Predictions of a model fitted to DFT for known or invented materials (not simulated directly).

Calculations on HoHfTaSn₃O₁₂ in #88 with ML-HSE06 hybrid DFT (remark: 4f levels left out) yield an estimated band gap of 4.65 eV.

Calculations on monolayer PbI2 on Mo(111) with ML-r²SCAN+rVV10 yield a unrelaxed work of separation of 0.74 J/m².

With ML-r2SCAN meta-GGA, we obtain for Ti in dilute solid solution in Fe in #229 a heat of solution from its element of -0.58 eV.

Calculations on B14H12Br3 in P-1 with ML-r²SCAN+rVV10 yield a hole mass of 7.1 m_e.

With ML-r2SCAN meta-GGA, we obtain for V3Sb on In2AsP(110) an interface energy of 0.72 J/m².

Calculations on CaMn2Rh2 in I4/mmm with ML-r2SCAN meta-GGA yield a phonon-limited resistivity at 300 K of 35.5 μΩ cm.

With ML-r2SCAN meta-GGA, we obtain for K₄ZnU₃N₈ in #166 a hole mass of 1.70 m_e.

Calculations on TaV₂Co₉Si₂₁ in #12 with ML-r2SCAN meta-GGA yield a plasma frequency of 2.06 eV.